Surrogate-model predictions

Within surrogate HSE06, the P-on-Hf substitution and a single Te atom replacing O on neighbouring sites in HfO2 (Pca21) (remark: shallow levels aren't counted) is found to have a +5/+3 thermodynamic level (from VBM) of 1.18 eV.